Machine-learning estimates, not calculations

crystal & space group & case & theory & binding energy (positive if they attract) (Ca_Sn(0) + Mn_Sn(+1) → Ca_Sn–Mn_Sn(+1)) [eV] \\
\hline
rutile SnO2 & P42/mnm & Ca on Sn's site next to Mn on Sn's site & surrogate HSE06 & 1.39 \\